This document contains no calculations or measurements, only machine-learned estimates of what each named method would give. Some random noise has been added.

Note on the yttrium(0001)-on-hafnium carbide (001) interface carrying 11.2 Cl atoms per square nanometre (remark: not checked against measurements): work of adhesion (energy per area to part the interface into relaxed surfaces, leaving the impurity where the energy is lower) with surrogate DFT (r2SCAN) is about 0.0 J/m^2.
Evaluating the segregation energy (dopant energy at the best interface site minus that inside the semiconductor) for an interstitial F atom at the interface that silicon(100) forms with ScNi (remark: an idealized interface) with surrogate DFT (r2SCAN) gives -1.92 eV.
For a substitutional zirconium impurity next to aluminum at an interstitial site in diamond-cubic Ge (Fd-3m), surrogate hybrid DFT (HSE06) gives the binding energy (positive if they attract) (between neutral defects) as about 2.9 eV.
We consider the defect in diamond-cubic Ge (Fd$\bar{3}$m) made by adding the Nb_i defect to a vacancy whose nearest neighbours include two Si (remark: all defects neutral), for which the surrogate hybrid DFT (HSE06) interstitial trapping energy is about 3.6 eV.
With the surrogate r2SCAN+rVV10 functional, the work of adhesion (energy per area to part the interface into relaxed surfaces, leaving the impurity where the energy is lower) for gold(001)/Hf-terminated strontium hafnate (101) with B at 1.12 monolayer coverage between film and substrate (remark: this method failed a lab check: a work of adhesion's change between two substrates) works out to 1.6 J/m^2.
Based on surrogate hybrid DFT (HSE06), the total cluster binding energy for the dopant-decorated vacancy In2CV in germanium (remark: all defects neutral) is estimated at 2.26 eV.
